Machine-learning estimates, not calculations

According to surrogate r2SCAN+rVV10, ZrB<sub>2</sub> (11-20) [P6/mmm] on top of IrO<sub>2</sub> (101) [P4<sub>2</sub>/mnm] has an interface separation energy of 4.18 J/m2.
According to surrogate r2SCAN+rVV10, VTc (111) [Pm-3m] on top of CuAl<sub>2</sub> (110) [I4/mcm] has an interface separation energy of 4.51 J/m2.